Values estimated by a neural network for real and hypothetical materials

Ru4In7Fe6 (Im-3m, #229) by ML-r²SCAN -> net spin moment 0.002 μ_B/atom
V9In8Fe4P3O48 (P21/c) by ML-r2SCAN+U -> net spin moment 0.000 μ_B/atom
ScAuAl2 (Cmcm, #63) by ML-r²SCAN -> net spin moment 0.000 μ_B/atom
TiZr3Sb4 (R-3m) by ML-r2SCAN+rVV10 -> net spin moment 0.000 μ_B/atom